All values below are estimates from a machine-learned model of what the named method would give, not calculations or measurements. Some random noise has been added.

With the estimated r²SCAN functional, the interfacial segregation energy (energy at the preferred interface site, taking the semiconductor interior as zero) for substitutional antimony at the Si(111) face beneath a layer of LaRh3 (relaxed from COD 1539391) (remark: an idealized interface) works out to about -1.55 eV.
The estimated r²SCAN number for the interfacial dopant segregation energy of the Ru_i defect at the interface of Ge(110) with an overlayer of TaSi2 (remark: an idealized interface) is about -3.35 eV.
According to estimated r²SCAN, the bulk-to-interface transfer energy (dopant energy at the best interface site minus that in the semiconductor) for the manganese interstitial at the Nb3Ga/Si(111) interface (remark: an idealized interface) equals -2.68 eV.
Note on a substitutional bismuth atom at the plane of contact between W and Si(110) (remark: an idealized interface): dopant segregation energy (best interface site relative to the semiconductor interior, negative if the interface is preferred) with estimated r²SCAN is -1.06 eV.
The interfacial segregation energy that estimated r²SCAN assigns to substitutional phosphorus on the Si site at the interface of Si(111) with an overlayer of NbAu2 (remark: an idealized interface) is -0.5 eV.
For the N_i defect at the interface of Si(110) with an overlayer of PdSi (remark: an idealized interface), estimated r²SCAN gives the best-site segregation energy as -0.97 eV.
Within estimated r²SCAN, the segregation energy (dopant energy at the best interface site minus that inside the semiconductor) for substitutional arsenic on the Si site at the Mo3Si (A15)/Si(111) interface (remark: an idealized interface) comes to -0.7 eV.
